TeSeO4 (Cc), N on Te's site, in the growth that favours it most by ML-r2SCAN with HSE06 band edges (remark: further charges may be stable) -> formation energy for E$_F$ in the middle of the band gap 3.28 eV
Ni2CoTiH (R3m) by ML-r2SCAN -> modulus of rigidity (G) 87 GPa